ML estimates (not simulated directly).

| Compound | Space group | Method | Static dielectric constant |
|---|---|---|---|
| Ca3In2O4 | P-3m1, trigonal | ML-DFT-r2SCAN | 18.5 |
| AgCuGaAlS4 | I-4, tetragonal | ML-DFT-r2SCAN | 8.6 |
| GdAgCr2O8 | I-4, tetragonal | ML-DFT-r2SCAN | 14.9 |
| Ba9Se4S5 | I4/mmm, tetragonal | ML-r2SCAN and r2SCAN+rVV10 | 13.1 |
| PbSe3 | P21/m | ML-r2SCAN and r2SCAN+rVV10 | 31.1 |
| Li6ZnO4 | P4_2/nmc, tetragonal | ML-DFT-r2SCAN | 8.6 |
| MgCd3Te4 | Amm2, orthorhombic | ML-HSEsol | 9.1 |
| SrVO3 | P-1, triclinic | ML-r2SCAN+U, with HSE06's ε∞ | 14.0 |